Estimates, from a fitted model

For each compound: ML-estimated Young's modulus E [GPa]; ML-estimated bulk modulus B [GPa]
Te3As2Cl6O32 is 30.4 21
AlB2Pt2 is 206 230
Zr0.15Nb0.85C is 482 280
Ti4ZrSi4O (Fm-3m) is 271 160
Cr2NiC is 259 220
ErIn6Mn6 (P6/mmm) is 120 80
Sc2Si2S7 is 65 47
MnB2.52Te1.68 (P6_3/mmc) is 90 53
LiCoVO4 is 125 100
Zr6Mn0.02Fe0.98Sn2 is 145 110
Co5B is 234 220
Ta0.33Fe0.22Al0.423Ga0.027 is 263 190
Yb4FeAl5 is 99 69
B7Nb6 is 508 270
Nd2FeB10 is 362 190
Nb3.4Co9.6 is 262 220
Fe0.99O0.97N0.03 is 141 160
Sr(HO)2 is 48.4 32
TaPCr2I8 is 27.2 18
TaTe is 73 53
Gd3NbO7 is 182 130
Fe0.4Mn0.6Cr2O4 is 180 200
Ni0.95Ru0.05 is 222 200
Rb2Fe4O7 is 94 80
Se0.08Nb0.92P0.95 is 267 190
HfZrPrTaC4 is 333 200
RhTaF is 181 190
Fe3Mo (P6_3/mmc) is 283 210
KEuCo4As4 is 84 47
TiZnNi2Bi2 is 111 90
Ti0.66Ta0.231Nb0.099V0.01C (Fm-3m) is 496 270
Zr2Ga4C5 is 247 160